Estimates for ideal, clean interfaces

According to ML-r2SCAN+rVV10, Pt(111) on top of V-terminated A15-structured V$_3$Si(001) (remark: this method has passed no lab check, and failed one on pairs that react) has a reversible work per unit area to separate the interface into two free surfaces of 5.05 J m⁻².
According to ML-r2SCAN+rVV10, Th(111) [Fm$\bar{3}$m] deposited on PbS(100) [Fm$\bar{3}$m] (remark: this method failed a lab check: work of separation) has a work per unit area to separate the interface into two free surfaces of 2.05 J m⁻².